Values estimated by a neural network for known or invented materials

[ML-r²SCAN+rVV10] In₂LaSb₂ in Cmcm: daylight through a 10 nm film = 16.9 %
[ML-DFT-r2SCAN] Ca2ZnAs2 in Cmc21, at 300 K: isochoric heat capacity = 1.66 MJ/(m³ K)
[ML-DFT-r2SCAN] In₃AuPd₂YLa₂ in Amm2: permittivity at 633 nm (ε1) = -2.5
[ML-DFT-r2SCAN] Nb₈CP₃Te₄ in R3̄m: lowest plasmon = 20.2 eV
[ML-DFT-r2SCAN] TlHgInTe4 in I-4: mean longitudinal polar phonon = 12.0 meV
[ML-DFT-r2SCAN] Ir₄ZrY in F4̄3m: mean phonon frequency = 130 cm-1
[ML-r²SCAN+rVV10 with HSE06 band edges] cadmium selenide (CdSe) in F4̄3m, Pd-on-Cd substitution (remark: further charges may be stable): transition level below conduction band (+1/0) = 1.15 eV
[ML-r²SCAN shifted to the HSE06 gap] HoKFr₂F₆ in Fm3̄m: efficiency of an ideal solar cell 0.5 μm thick by direct absorption = 0.0 %
[ML-DFT-r2SCAN] MnHgSe₄ in P2₁/c: resistivity times mean free path = 199 ×10⁻¹⁶ Ω m²
[ML-DFT-r2SCAN] zirconium monocarbide (ZrC) in P1̄: vibrational free energy (100 K) = 68.8 meV/atom
[ML-r²SCAN+rVV10] Be₃Mg₃BaSb₂Se₁₀ in C2/m: predicted least direct gap with spin-orbit coupling = 1.72 eV
[ML-r²SCAN+rVV10] TaCa₃F₁₁ in P3̄m1: volume = 12.3 Å³/atom
[ML-DFT-HSE06] In₅Y₃S₁₂ in P2₁/m: predicted band gap with spin-orbit coupling = 2.40 eV
[ML-DFT-r2SCAN] ZnDyAsO in R3̄m: distance to the next conduction band = 0.39 eV
[ML-DFT-r2SCAN] CaMgCuGa2 in I-4m2: elastic constant (C12) = 37 GPa
[ML-DFT-r2SCAN] Fe₆Y₂Si₁₃ in C222₁, at 300 kelvin: isochoric heat capacity = 2.63 MJ/(m³ K)
[ML-DFT-r2SCAN] Ni₂GeGa in P6₃/mmc: sunlight absorbed by an opaque piece = 42.7 %
[ML-DFT-r2SCAN] Ba3As(CN)3 in P63/m: vibrational free energy (600 K) = -102 meV/atom
[ML-DFT-r2SCAN] Ba2Pt2Cr in C2/c: plasmonic quality −ε1/ε2 at 633 nm = 0.03
[ML-r²SCAN+rVV10] Si(110) [Fd3̄m]/HoAuSn(110) [F4̄3m] interface: shortest distance across = 2.49 Å
[ML-r²SCAN with spin–orbit coupling] K3Rb5NaAsBr12 in Pnma: conduction spin splitting = 0.0 meV
[ML-DFT-r2SCAN] Ru₃Ca₂Sr₂O₁₀ in P4/mmm: transverse sound speed = 3.79 km/s
[ML-DFT-r2SCAN] Sc7Zn2Te2 in Imm2: Poisson ratio = 0.260
[ML-r²SCAN+rVV10] CaK₂GeBr₆ in P3̄c1: hole mass (in the ab plane) = 3.3 m_e